| crystal | space group | theory | C66 [GPa] |
|---|---|---|---|
| InC3O9 | Cc | ML-r2SCAN meta-GGA | 16.5 |
| LaZnAl | Imm2 | ML-r2SCAN meta-GGA | 48.3 |
| Hf2PtSe | P21/m | ML-r2SCAN meta-GGA | 70.8 |
| ScTi10VO20 | C2/m | ML-r²SCAN+U | 73.4 |
| La4MgIn | C2/m | ML-r2SCAN meta-GGA | 26.4 |
| TiW2O5(PO4)2 | P21 | ML-r²SCAN+U | 53.6 |
| Sc2NiPdSn4 | Amm2 | ML-r2SCAN meta-GGA | 45.0 |
| Pd3CuAl2 | P4/mmm | ML-r2SCAN meta-GGA | 89.0 |
| Y2ZrMgN | P4/mmm | ML-r2SCAN meta-GGA | 59.7 |
| Ta2AgSnO2F17 | P-1 | ML-r²SCAN+rVV10 | 10.7 |
| La2MgAu2Ga3 | Cm | ML-r2SCAN meta-GGA | 36.4 |
| Ir4Ga3Ag | P4/mmm | ML-r2SCAN meta-GGA | 84.7 |
| SrCoOS | Pnma | ML-r2SCAN meta-GGA | 34.2 |
| Cu2P3Cl | C2/c | ML-r2SCAN meta-GGA | 33.3 |
| MgMnCuSn2 | I4/mmm | ML-r2SCAN meta-GGA | 24.5 |
| NaAlTeS | C2/c | ML-r²SCAN+rVV10 | 9.5 |
| TaMoPd2 | P4/mmm | ML-r2SCAN meta-GGA | 141.2 |
| Sc2Al2C3 | C2/m | ML-r2SCAN meta-GGA | 124.0 |
| Y2ZrHfBi4 | C2/m | ML-r2SCAN meta-GGA | 46.7 |
| SrTaC | C2/m | ML-r²SCAN+rVV10 | 36.7 |
| La2Si2Bi | Cmmm | ML-r²SCAN+rVV10 | 30.5 |
| Sr18Mg15Ti4Al11Zn4 | Cmmm | ML-r2SCAN meta-GGA | 25.6 |
| La2GaAl2 | Ama2 | ML-r2SCAN meta-GGA | 40.6 |
| K3Zn4Sn4 | Immm | ML-r2SCAN meta-GGA | 17.0 |
| HfTi3 | Pmmn | ML-r2SCAN meta-GGA | 50.5 |
| Y2Ir3CuAl4 | P-4m2 | ML-r2SCAN meta-GGA | 31.8 |
| Zn2InBi5 | Cm | ML-r²SCAN+rVV10 | 11.3 |
| S12H8CoSi4 | C2/c | ML-r²SCAN+rVV10 | 9.4 |
| YPd2Ga2 | I4/mmm | ML-r2SCAN meta-GGA | 36.0 |
| Sc3Zn2Ga | P4/mmm | ML-r2SCAN meta-GGA | 79.5 |
| Fe3W5 | Cmmm | ML-r2SCAN meta-GGA | 122.9 |
| RbEr(SeO4)2 | P-1 | ML-r2SCAN meta-GGA | 25.9 |